Calculated results with some random noise added

crystal	space group	system	functional	remark	result
ordered ferroelectric HZO	-	palladium interstitial migration, q=0	approximate DFT (r2SCAN)	-	migration energy (E<sub>m</sub>) parallel to [1 0 0] 1.26 eV
diamond-cubic silicon	-	vacancy-mediated carbon diffusion on the silicon sublattice, q=0, unpaired electrons: 2	approximate DFT (r2SCAN)	If the spin changes on the way, to 0 unpaired electrons, the barrier in r2SCAN could be as low as 2.46 eV; If the spin changes on the way, to 0 unpaired electrons, the barrier in HSE06 could be as low as 2.37 eV	3D migration barrier 2.38 eV
ZnO	P63mc	Pd migration by the interstitial mechanism, wurtzite, charge +1, unpaired electrons: 1	approximate DFT (r2SCAN)	-	migration barrier in the (0 0 1) plane 0.51 eV
AlAs	F-43m	H migration by the interstitial mechanism, zinc-blende, charge -1	approximate DFT (r2SCAN)	-	3D migration barrier 1.47 eV
zinc-blende ZnS	-	vanadium interstitial migration, q=+2, unpaired electrons: 3	approximate hybrid DFT (HSE06)	By the program's test, r2SCAN's top is a crossing of two electronic states, and not a smooth saddle	3D migration barrier 1.81 eV
BAs	F-43m	Cl migration by the interstitial mechanism, zinc-blende, charge +1	approximate DFT (r2SCAN)	-	3D migration barrier 1.81 eV
zircon-type hafnium silicate	-	aluminum interstitial migration, q=+3	approximate DFT (r2SCAN)	-	migration energy (E<sub>m</sub>) parallel to [0 0 1] 0.61 eV